Approximate values from a learned model for materials that may not exist (not calculations):

With ML-r2SCAN, we obtain for a ZrVSi/InAlP2(110) Schottky junction an interface energy of 0.1 J/m².
With ML-r²SCAN+rVV10 with HSE06 band edges, we obtain for the bcc Na(110)/wolframite InNbO4(110) interface (remark: this method failed a lab check) an electron barrier of 0.7 eV.
Calculations on TbNiB4 [I4/mmm] with ML-r2SCAN yield a formation energy of -0.6 eV per atom.
Calculations on a tetragonal CoCr3NbPd6Pt2Zn3(001) slab [I4/mmm] with ML-BEEF-vdW, on RPBE's structures yield an adsorption energy of H by BEEF-vdW of -0.1 eV.
Calculations on monoclinic O9Sb2Sr4 [C2/c] with ML-GW (G0W0@r²SCAN) yield an estimated band gap of 4.9 eV.
With ML-r2SCAN, we obtain for a dilute Sc impurity in cubic manganese [P4132] a heat of solution from its element of 0.1 eV.
With ML-r²SCAN+rVV10, we obtain for Pm-3m RbCaF3(110) on F-43m AlP(110) (remark: this method failed a lab check) a work of separation of 1.3 J/m².
With ML-r²SCAN+rVV10 with HSE06 band edges, we obtain for a hexagonal CaIn2P2(0001)/tetragonal Ca3BN3(100) heterostructure a valence offset (film less substrate) of 0.4 eV.
Calculations on the L10 MnPt(110)/tetragonal CuAlS2(101) interface with ML-r²SCAN+rVV10 with HSE06 band edges (remark: this method failed a lab check) yield an electron barrier of 1.9 eV.
With ML-r²SCAN+rVV10, we obtain for monoclinic AsBi31Ca16O64 [Cm] a shear modulus of 28 GPa.
With ML-r2SCAN, we obtain for a neutral La monovacancy in orthorhombic IrLaP3 [Cmmm] (at the La-rich extreme) a formation energy of 5.0 eV.
Calculations on fluorite CaF2(110)/trigonal BaSb2O6(11-20) with ML-r²SCAN+rVV10 (remark: this method failed a lab check) yield a work of separation of 1.0 J/m².